Machine-learning estimates, not calculations

With ML-r2SCAN+rVV10, we obtain for Zr₂InN(0001) deposited on Nb₅Si₃(110) a work of separation of 3.82 J/m².